Task: estimate the ML-DFT (r2SCAN) result for Hf4InAlN2 in P-6m2.
Answer: predicted energy gap 0.00 eV